Machine-learning estimates, not calculations

formula & space group & case & functional & remark & result \\
\hline
sinoite (Si2N2O) & - & F interstitial and the Sc-on-Si substitution side by side & ML-HSE06 & shallow levels aren't counted & ε(0/-1) above the valence band maximum 1.45 eV \\
zinc-blende GaP & - & S_P-Fe_i pair & ML-predicted HSE06 & shallow levels aren't counted & transition level above valence band (+2/+1) 0.59 eV \\
α-quartz SiO2 & - & As replacing a Si atom paired with Ca on the Si site & ML-HSE06 & shallow levels aren't counted & transition level above valence band (+2/+1) 0.55 eV \\
Cu2O & Pn-3m & nearest-neighbour configuration of the Na_Cu substitutional defect and Lu on the Cu sublattice & estimated HSE06 & shallow levels aren't counted & transition level for +2/+1 relative to the VBM 1.26 eV \\
wurtzite AlN & - & missing nitrogen atom beside the nitrogen vacancy & surrogate HSE06 & shallow levels aren't counted & transition level above valence band (-1/-2) 5.06 eV \\
monoclinic HfO2 & P21/c & complex of a Ba_Hf substitution and an extra, interstitial nitrogen atom & surrogate HSE06 & shallow levels aren't counted & transition level for -3/-5 relative to the VBM 4.17 eV \\
cubic Sc2O3 & Ia-3 & one Cu atom in an interstitial position and the Zr_Sc substitutional defect on neighbouring sites & ML-estimated HSE06 & shallow levels aren't counted & transition level above valence band (+3/+2) 2 eV \\
diamond cubic Si & Fd-3m & interstitial lithium beside tellurium replacing a silicon atom & ML-HSE06 & shallow levels aren't counted & ε(+3/+2) above the valence band maximum 0.23 eV \\
rhombohedral LaAlO3 & - & nearest-neighbour configuration of the Al interstitial and a single Cl atom replacing O & estimated HSE06 & shallow levels aren't counted & E(+2/+1) − E_VBM 5.23 eV \\
B4 ZnO & - & carbon at an oxygen site paired with magnesium on the zinc site & ML-estimated HSE06 & shallow levels aren't counted & ε(+1/0) above the valence band maximum 0.96 eV \\
hafnon, HfSiO4 & - & Ba on Hf's site next to Zr on Si's site & ML-predicted HSE06 & shallow levels aren't counted & (0/-2) level measured from the valence band maximum 1.62 eV \\
rutile TiO2 & - & nearest-neighbour pair of the Hf_Ti substitutional defect and a single B atom replacing Ti & estimated HSE06 & shallow levels aren't counted & transition level above valence band (0/-1) 0.54 eV \\